Estimated by a model fitted to DFT

surrogate r2SCAN+rVV10 run on NiAl(110) deposited on orthorhombic perovskite-type LaGaO3(120) (remark: this method failed a lab check: a work of adhesion's change between two substrates) finished: work of separation = 0.99 J/m²
surrogate r2SCAN+rVV10 run on RuB2(110) (Pmmn)/YSi2(10-10) (P6/mmm) junction finished: work of separation = 2.4 J/m²
surrogate r2SCAN+rVV10 run on P-3m1 Ag2F(10-10) on Pnma Nb2C(100) finished: work of separation = 3.27 J/m²
surrogate r2SCAN+rVV10 run on PdCoO2(0001) (R-3m)/Hf3Te2(001) (I4/mmm) junction finished: work of separation = 2.19 J/m²
surrogate r2SCAN+rVV10 run on PtSe2(0001) (P-3m1)/RbN3(100) (I4/mcm) junction (remark: this method failed a lab check: work of separation) finished: work of separation = 0.26 J/m²
surrogate r2SCAN+rVV10 run on BaAg5(10-10) (P6/mmm)/TiSe2(0001) (P-3m1) junction finished: work of separation = 1.31 J/m²
surrogate r2SCAN+rVV10 run on Cmc21 Rb2S3(010) on P4/nmm CaHBr(001) finished: work of separation = 0.21 J/m²
surrogate r2SCAN+rVV10 run on Sb(0001) deposited on TiSi2(010) (C54 type) (remark: this method has passed no lab check, and failed one on pairs that react) finished: work of separation = 0.96 J/m²
surrogate r2SCAN+rVV10 run on Ca4Al6O13(100) (I-43m)/GeO2(100) (P4_2/mnm) junction finished: work of separation = 1.01 J/m²
surrogate r2SCAN+rVV10 run on ZrIr3(100) (Pm-3m)/YNi2(100) (Fd-3m) junction finished: work of separation = 4.37 J/m²
surrogate r2SCAN+rVV10 run on Zn(0001) (P6_3/mmc)/CaSe(100) (Fm-3m) junction (remark: this method failed a lab check: work of separation) finished: work of separation = 0.62 J/m²
surrogate r2SCAN+rVV10 run on Pd2B(101) (Pnnm)/BiNbO4(010) (Pnna) junction (remark: this method failed a lab check: work of separation) finished: work of separation = 0.92 J/m²
surrogate r2SCAN+rVV10 run on NbGe2(0001) (P6_222)/Cr2AlC(0001) (P6_3/mmc) junction finished: work of separation = 5.12 J/m²
surrogate r2SCAN+rVV10 run on LiPb(10-11) (R-3m)/Ba3SnO(110) (Pm-3m) junction finished: work of separation = 0.89 J/m²
surrogate r2SCAN+rVV10 run on Yb3Si5(10-11) (P-62m)/ZrTe2(0001) (P-3m1) junction finished: work of separation = 0.96 J/m²
surrogate r2SCAN+rVV10 run on Tl(0001) deposited on X1 oxyorthosilicate-type La2SiO5(−101) (remark: this method failed a lab check: a work of adhesion's change between two substrates) finished: work of separation = 0.48 J/m²
surrogate r2SCAN+rVV10 run on CuInO2(01-12) (R-3m)/Th2N2Te(101) (I4/mmm) junction finished: work of separation = 1.08 J/m²
surrogate r2SCAN+rVV10 run on NbIr(101) (P4/mmm)/ScAl3(100) (Pm-3m) junction finished: work of separation = 3.98 J/m²
surrogate r2SCAN+rVV10 run on Pt2Ge(10-10) (P-62m)/Pt2Ge3(201) (Pnma) junction finished: work of separation = 2.88 J/m²
surrogate r2SCAN+rVV10 run on Nb3Sn(100) (Pm-3n)/LiI(100) (Fm-3m) junction (remark: this method failed a lab check: work of separation) finished: work of separation = 0.67 J/m²
surrogate r2SCAN+rVV10 run on Im-3m Ra(110) on Cmcm HfSi2(021) finished: work of separation = 1.69 J/m²
surrogate r2SCAN+rVV10 run on Ra(100) (Im-3m)/TaN(10-10) (P-6m2) junction finished: work of separation = 1.37 J/m²
surrogate r2SCAN+rVV10 run on Hf(0001) deposited on scheelite-type CaWO4(001) (remark: this method failed a lab check: a work of adhesion's change between two substrates) finished: work of separation = 2.16 J/m²
surrogate r2SCAN+rVV10 run on ZrGe(010) (Pnma)/K2HgO2(001) (I4/mmm) junction (remark: this method failed a lab check: work of separation) finished: work of separation = 0.46 J/m²
surrogate r2SCAN+rVV10 run on Au(001) on Mo2B(101) (CuAl2 structure) (remark: this method has passed no lab check, and failed one on pairs that react) finished: work of separation = 3.44 J/m²
surrogate r2SCAN+rVV10 run on Fddd RuAl2(001) on P21 Te2O5(001) finished: work of separation = 1.79 J/m²
surrogate r2SCAN+rVV10 run on NbP(101) (I4_1md)/Mo2N(001) (I4_1/amd) junction finished: work of separation = 3.44 J/m²
surrogate r2SCAN+rVV10 run on P-62m Pd2Si(0001) on P213 CoSi(111) finished: work of separation = 4.36 J/m²
surrogate r2SCAN+rVV10 run on P63/mmc PtSb(10-10) on Fd-3m MgAl2O4(110) (remark: this method failed a lab check: work of separation) finished: work of separation = 0.87 J/m²
surrogate r2SCAN+rVV10 run on CuSe2(101) (Pnnm)/Cu2GeTe3(010) (Imm2) junction finished: work of separation = 0.46 J/m²
surrogate r2SCAN+rVV10 run on FePt(100) (P4/mmm)/V2MoO8(010) (Cmm2) junction (remark: this method failed a lab check: work of separation) finished: work of separation = 2.7 J/m²
surrogate r2SCAN+rVV10 run on CdSe(11-20) (P6_3mc)/La2SiO5(100) (P2_1/c) junction finished: work of separation = 0.74 J/m²